Predictions of a model fitted to DFT for real and hypothetical materials

formula; space group; system; theory; remark; result
amorphous Si72Sr28 oxynitride with 28% N; -; -; an ML model of a learned potential; -; volumetric mass density 3.2 g/cc
TaMnGa7W17S45; #8; -; ML-r2SCAN+rVV10; -; bulk modulus B0 59 GPa
GaFe6CuPb2O13; #8; -; ML-r2SCAN+U; -; bulk modulus B0 115 GPa
Na3Al3Te2O12; #230; -; ML-rev-vdW-DF2; -; predicted bandgap energy 3.0 eV
TiN (100)–ML ZrS2 interface; -; -; ML-r2SCAN+rVV10 with HSE06 band edges; this method failed a lab check; Schottky barrier height for electrons 0.3 eV
Bi2CuCoO6; #62; -; ML-r2SCAN+U; without LO-TO splitting; highest optical phonon frequency at Γ 642 cm^-1
CrRhIr (112) surface; #107; -; ML-RPBE; -; ΔE_CO* (RPBE) -1.9 eV
Hf2BeSi4O13; #123; -; ML-r²SCAN; -; E_form -3.2 eV atom⁻¹
bismuth(III) phosphate (10-12) surface; #180; from the bulk band edges; ML-r²SCAN; -; E_vac − E_VBM 7.7 eV
Pr3RhS4; #122; -; ML-HSE06; 4f levels left out; predicted bandgap energy 1.3 eV
monolayer PtS2 on NiSi2(111); -; -; ML-r2SCAN+rVV10; -; rigid work of separation 0.7 J m-2
HoAl3Ge3; R-3; (01-12) surface; ML-r²SCAN; -; work function 4.1 eV
Cs2ZnSnTe4 (103) surface; #70; -; ML-r2SCAN+rVV10; -; E_vac − E_VBM 4.5 eV
interface between NiSi2 and H-terminated diamond (110); -; -; ML-r²SCAN; -; areal energy density of the interface 0.3 J m-2
Li3LaPd2; C2/m; (20-1) surface; ML-r²SCAN; -; work function 2.7 eV
Cr3Cd/a-HfO2, with 2 O/nm² at the interface; -; -; ML-r²SCAN; a learned potential made the glass; unrelaxed work of adhesion 2.1 J m-2
Bi2AsSe2; #12; antisite As on the Se sublattice, at the allowed chemical potentials that minimize its formation energy; ML-r2SCAN with HSE06 band edges; further charges may be stable; defect formation energy at mid-gap 0.3 eV
largely disordered Al3Lu/a-ZrO2; -; -; ML-r²SCAN; a learned potential made the glass; unrelaxed work of adhesion 2.9 J m-2
Rb4Sc4MnZn3Br6Cl18; #2; -; ML-r²SCAN; -; hole mass 15 mₑ
elemental bismuth-II; -; single silicon impurity atom; ML-r2SCAN+rVV10; -; dissolution energy from the elemental solute 1.1 eV
BaAsSe3; #14; substitutional N on the Se site; ML-r2SCAN+rVV10 with HSE06 band edges; further charges may be stable; (−/0) charge transition level above the VBM 0.9 eV
K3SrTlZn2P4; #8; -; ML-r²SCAN; -; directionally averaged lattice thermal conductivity κl at 300 K for a monoisotopic composition (Peierls–Boltzmann equation, r2SCAN) 1.4 W/mK
ScTi2Pt6; #12; -; ML-r²SCAN; -; E_form -1.0 eV atom⁻¹
junction between KNbO3 and CaTi0.25Zr0.75O3 grown on Sr0.5Pb0.5SnO3(001); -; -; an ML model of a dielectric-dependent hybrid + spin-orbit coupling; this method failed a lab check; conduction band lineup (CaZr0.75Ti0.25O3 measured from KNbO3) 1.6 eV
amorphous Sb18Ge6Se76; -; -; an ML model of a learned potential; -; volumetric mass density 4.7 g/cc
cubic TmTl (110) on top of monoclinic Y2SiO5 (10-1); -; -; ML-r2SCAN+rVV10 with HSE06 band edges; "this method failed a lab check; 4f levels left out"; Schottky barrier height for electrons 1.3 eV
junction between Mg0.75Hg0.25Te and Hg0.6875Cd0.3125S0.0625Te0.9375 grown on CdTe(110); -; -; ML-HSE06 + spin-orbit coupling; this method failed a lab check; conduction band lineup (Hg0.6875Cd0.3125S0.0625Te0.9375 measured from Hg0.25Mg0.75Te) -1.1 eV
Cu (100)–ML SnO interface; -; -; ML-r2SCAN+rVV10 with HSE06 band edges; this method failed a lab check; Schottky barrier height for electrons 1.6 eV
CrCu4MoO10; #12; -; ML-r²SCAN; -; E_form -1.3 eV atom⁻¹
Rb2CaCdAs2; #115; -; ML-r2SCAN+rVV10; -; direction-averaged coefficient of linear thermal expansion (CLTE) at 300 K 19 ppm/°C
CsKRb2Y4Te4Se4; Pm; -; ML-HSE06; -; predicted bandgap energy 2.0 eV
Ti2Ga5Te3H5O20; #12; -; ML-r2SCAN+D4; -; modulus of rigidity (G) 38 GPa